Estimates, from a fitted model

ML-estimated work function [eV]
Ag3BiS3 [P212121] | 5.08
AlB₃S₂NCl₅ | 5.17
LiZnC₃S₃N₃ | 5.22